Crystal; Space group; System; Functional; Median group velocity of heat-carrying phonons [km/s]
monoclinic Sr5MnO6; No. 12; calculated at 300 K; ML-r2SCAN+U; 3.02
triclinic YScGa2Sb2As2; No. 1; calculated at 300 K; ML-r2SCAN+rVV10; 2.12
rhombohedral MnIn2SnSe6; No. 146; calculated at 300 K; ML-r2SCAN+U; 1.91
orthorhombic YCuSnSe2S; No. 63; calculated at 300 K; ML-r2SCAN+rVV10; 1.77
monoclinic Sr5Si2Ge3As10; No. 14; calculated at 300 K; ML-DFT (r2SCAN); 1.95
rhombohedral Sr3AlRhO6; No. 167; calculated at 300 K; ML-r2SCAN+U; 3.40
BiLaO3; P2/c; at 300 K; ML-r2SCAN+U; 1.88
monoclinic Ca2AgScSe4; No. 10; calculated at 300 K; ML-DFT (r2SCAN); 2.02